compound & space group & theory & average sound velocity [km s⁻¹] \\
\hline
Y$_{2}$HNiC & P4/mmm, No. 123 & ML-r2SCAN & 3.70 \\
WRh$_{3}$Al$_{2}$ & P4/mmm, No. 123 & ML-r2SCAN & 3.95 \\
Ca$_{8}$Cu$_{3}$N$_{16}$ & P1, No. 1 & ML-r2SCAN & 3.62 \\
YNiIrSi$_{2}$ & I-4m2, No. 119 & ML-r2SCAN & 3.59 \\
Ag3NaSe2 & R32 & ML-r2SCAN & 1.46 \\
La$_{2}$Ca$_{6}$Ru & Fm-3m, No. 225 & ML-r2SCAN & 2.07 \\
Ba$_{6}$TeS$_{5}$ & C2/m, No. 12 & ML-r2SCAN+rVV10 & 2.59 \\
Ti$_{15}$Be$_{4}$Zn$_{6}$Te$_{20}$ & C2/m, No. 12 & ML-r2SCAN & 2.74 \\
LaMg$_{2}$Fe$_{9}$ & R-3m, No. 166 & ML-r2SCAN & 3.14 \\
Ti4VIr3 & Pmmm & ML-r2SCAN & 3.05 \\
Sc8GeSe4S3 & R-3m & ML-r2SCAN & 3.94 \\
PtGe & P213 & ML-r2SCAN & 1.64 \\